Machine-learning estimates, not calculations

## rhombohedral Bi<sub>3</sub>Se<sub>4</sub>(0001)/tetragonal CrO<sub>2</sub>(100) interface
ML-r2SCAN+rVV10 results
work of separation W<sub>sep</sub>: 0.56 J/m2

## P-62m TaN(11-20) on P-6m2 WC(10-10)
ML-r2SCAN+rVV10 results
work of separation W<sub>sep</sub>: 2.42 J/m2

## cubic ScAl<sub>3</sub>(100)/cubic LaSn<sub>3</sub>(100) interface
ML-r2SCAN+rVV10 results
work of separation W<sub>sep</sub>: 1.96 J/m2

## β-Mo<sub>2</sub>N(100)/trigonal MgBr<sub>2</sub>(0001) interface
ML-r2SCAN+rVV10 results
remark: this method failed a lab check: work of separation
work of separation W<sub>sep</sub>: 0.38 J/m2